Machine-learning estimates, not calculations

When substitutional gallium on the silicon sublattice next to rhenium in place of one silicon atom in β-Si3N4 is calculated with surrogate HSE06, the binding energy with the Fermi level at the conduction band's bottom is -1.23 eV.
We ran ML-predicted HSE06 on Ba on Al's site next to Sn on Al's site in rhombohedral LaAlO3 and found that its E_B (neutral) is 3.87 eV.
We ran ML-HSE06 on Cl substituting for N beside a B atom occupying a N site in cubic BN (remark: shallow levels aren't counted) and found that its +2/+1 level below the conduction band minimum is 4.54 eV.
When the nearest-neighbour pair of substitutional Ti on the La site and the Ni interstitial in hexagonal La2O3 in P-3m1 is calculated with ML-HSE06 (remark: shallow levels aren't counted), the thermodynamic +1/0 level above the valence band is 3.87 eV.